Estimated by a model fitted to DFT

estimated HSE06 hybrid DFT predicts that Mg-site Sc next to an interstitial C atom in MgO has an E_bind (Sc_{Mg}⁺ + C_{i}⁰ -> (Sc_{Mg}-C_{i})⁺, > 0 is attractive) of 0.34 eV. ML-predicted HSE06 hybrid DFT predicts that a substitutional Ga atom next to a substitutional Ru atom in diamond (C) has an E_bind (Ga_{C}⁻ + Ru_{C}²⁺ -> (Ga_{C}-Ru_{C})⁺, > 0 is attractive) of 2.91 eV. estimated HSE06 hybrid DFT gives Mg on Hf's site next to Nb on Hf's site in HfO2 [Pca21] an E_bind (Mg_{Hf}²⁻ + Nb_{Hf}³⁻ -> (Mg_{Hf}-Nb_{Hf})⁵⁻, > 0 is attractive) of -0.72 eV. estimated HSE06 hybrid DFT gives Ga-site Sc next to N-site Si in GaN an E_bind (Sc_{Ga}⁰ + Si_{N}⁺ -> (Sc_{Ga}-Si_{N})⁺, > 0 is attractive) of 0.01 eV. ML-estimated HSE06 hybrid DFT predicts that an interstitial C atom next to an interstitial H atom in zinc-blende Si0.5Ge0.5 (ordered arrangement of the alloy atoms) has an E_bind (C_{i}⁰ + H_{i}⁰ -> (C_{i}-H_{i})⁰, > 0 is attractive) of 1.99 eV. estimated HSE06 hybrid DFT gives Mo-site Al next to Mo-site Mg in molybdenite (MoS2) [P63/mmc] an E_bind (Al_{Mo}⁻ + Mg_{Mo}⁻ -> (Al_{Mo}-Mg_{Mo})²⁻, > 0 is attractive) of 0.58 eV. ML-estimated HSE06 hybrid DFT gives Al-site Mn next to a N interstitial in AlN an E_bind (EF at midgap, > 0 is attractive) of 1.14 eV. ML-predicted HSE06 hybrid DFT predicts that In-site Be next to In-site Ca in InP has an E_bind (neutral defects, > 0 is attractive) of 0.31 eV. ML-estimated HSE06 hybrid DFT predicts that Hf-site P next to a Hf interstitial in ordered Hf0.5Zr0.5O2 [Pc] (ordered arrangement of the alloy atoms) has an E_bind (EF at the CBM, > 0 is attractive) of 1.88 eV. ML-HSE06 hybrid DFT gives Zr on Sr's site next to a vacancy of Sr in tetragonal SrTiO3 [I4/mcm] an E_bind (Zr_{Sr}⁺ + Vac_{Sr}²⁻ -> (Zr_{Sr}-Vac_{Sr})⁻, > 0 is attractive) of 0.09 eV. ML-estimated HSE06 hybrid DFT gives Zn-site Si next to an interstitial H atom in zinc-blende ZnS an E_bind (Si_{Zn}²⁺ + H_{i}⁺ -> (Si_{Zn}-H_{i})³⁺, > 0 is attractive) of -0.77 eV. ML-HSE06 hybrid DFT predicts that P on Ga's site next to interstitial Cr in zinc-blende GaAs [F-43m] has an E_bind (P_{Ga}⁰ + Cr_{i}⁰ -> (P_{Ga}-Cr_{i})⁰, > 0 is attractive) of 0.96 eV. surrogate HSE06 hybrid DFT gives Ge-site W next to an O interstitial in alpha-quartz GeO2 [P3121] an E_bind (W_{Ge}⁺ + O_{i}⁰ -> (W_{Ge}-O_{i})⁺, > 0 is attractive) of 1.67 eV. estimated HSE06 hybrid DFT gives Si-site Bi next to Si-site Re in 3C-SiC [F-43m] an E_bind (Bi_{Si}⁺ + Re_{Si}⁰ -> (Bi_{Si}-Re_{Si})⁺, > 0 is attractive) of 0.15 eV. estimated HSE06 hybrid DFT gives N-site Se next to Si-site Sr in β-Si3N4 an E_bind (neutral defects, > 0 is attractive) of 4.8 eV. ML-predicted HSE06 hybrid DFT predicts that Zn-site Mo next to an interstitial H atom in ZnSe has an E_bind (Mo_{Zn}²⁺ + H_{i}⁺ -> (Mo_{Zn}-H_{i})³⁺, > 0 is attractive) of -0.73 eV. ML-predicted HSE06 hybrid DFT predicts that Ga-site Fe next to Ga-site Mo in β-Ga2O3 [C2/m] has an E_bind (Fe_{Ga}⁰ + Mo_{Ga}²⁺ -> (Fe_{Ga}-Mo_{Ga})²⁺, > 0 is attractive) of 0.09 eV. ML-predicted HSE06 hybrid DFT gives Zr-site Ba next to an interstitial F atom in m-ZrO2 an E_bind (neutral defects, > 0 is attractive) of 1.53 eV. ML-HSE06 hybrid DFT gives a substitutional Zn atom next to an interstitial Be atom in Ge an E_bind (EF at midgap, > 0 is attractive) of 1.58 eV. surrogate HSE06 hybrid DFT gives O-site S next to an interstitial N atom in theta-Al2O3 an E_bind (S_{O}⁰ + N_{i}⁺ -> (S_{O}-N_{i})⁺, > 0 is attractive) of 0.96 eV. estimated HSE06 hybrid DFT gives F on O's site next to Ge on Hf's site in HfSiO4 [I41/amd] an E_bind (F_{O}⁻ + Ge_{Hf}²⁻ -> (F_{O}-Ge_{Hf})³⁻, > 0 is attractive) of 0.23 eV. ML-predicted HSE06 hybrid DFT predicts that a substitutional Pd atom next to a substitutional Zn atom in Si has an E_bind (Pd_{Si}⁺ + Zn_{Si}⁻ -> (Pd_{Si}-Zn_{Si})⁰, > 0 is attractive) of 1.93 eV. ML-estimated HSE06 hybrid DFT gives Si-site Ga next to Si-site Y in alpha-quartz SiO2 an E_bind (Ga_{Si}⁰ + Y_{Si}⁰ -> (Ga_{Si}-Y_{Si})⁰, > 0 is attractive) of 1.19 eV. ML-HSE06 hybrid DFT gives La-site Ga next to an interstitial Co atom in rhombohedral LaAlO3 an E_bind (Ga_{La}⁰ + Co_{i}³⁺ -> (Ga_{La}-Co_{i})³⁺, > 0 is attractive) of 1.14 eV. surrogate HSE06 hybrid DFT predicts that Sc-site La next to O-site N in cubic Sc2O3 [Ia-3] has an E_bind (La_{Sc}⁰ + N_{O}⁰ -> (La_{Sc}-N_{O})⁰, > 0 is attractive) of 0.13 eV. ML-HSE06 hybrid DFT gives an interstitial Co atom next to a W interstitial in 2H-WS2 an E_bind (Co_{i}⁺ + W_{i}⁰ -> (Co_{i}-W_{i})⁺, > 0 is attractive) of 0.52 eV. surrogate HSE06 hybrid DFT gives Al-site Si next to an interstitial Li atom in AlAs an E_bind (neutral defects, > 0 is attractive) of 0.09 eV. estimated HSE06 hybrid DFT gives In-site Hf next to a vacant In site in bixbyite In2O3 [Ia-3] an E_bind (Hf_{In}⁺ + Vac_{In}⁺ -> (Hf_{In}-Vac_{In})²⁺, > 0 is attractive) of 0.15 eV. estimated HSE06 hybrid DFT predicts that Ce-site Na next to Ce-site Ni in ceria (CeO2) [Fm-3m] has an E_bind (Na_{Ce}⁰ + Ni_{Ce}⁰ -> (Na_{Ce}-Ni_{Ce})⁰, > 0 is attractive) of 1 eV. estimated HSE06 hybrid DFT predicts that O-site C next to Ti-site Ca in rutile TiO2 has an E_bind (C_{O}²⁺ + Ca_{Ti}²⁻ -> (C_{O}-Ca_{Ti})⁰, > 0 is attractive) of 0.46 eV. estimated HSE06 hybrid DFT predicts that Zn-site Ca next to Zn-site Hf in ZnO has an E_bind (neutral defects, > 0 is attractive) of 0.11 eV. ML-HSE06 hybrid DFT predicts that O-site P next to Y-site P in cubic Y2O3 has an E_bind (EF at the CBM, > 0 is attractive) of 0.8 eV.